Estimates for ideal, clean interfaces

estimated r²SCAN+rVV10 predicts that Fm-3m Cu(111) on Pm-3m SrMg(111) has a W_sep of 2.09 J/m². estimated r²SCAN+rVV10 predicts that Pm-3m LaPd3(111) on Pm-3m CsAu(110) (remark: this method failed a lab check: work of separation) has a W_sep of 1.15 J/m². estimated r²SCAN+rVV10 predicts that the monoclinic HfO2(10-1)/orthorhombic Ca3VN3(100) interface has a W_sep of 1.45 J/m². estimated r²SCAN+rVV10 gives P-3m1 SrMg2N2(0001) on P63mc AlN(0001)B a W_sep of 3.3 J/m².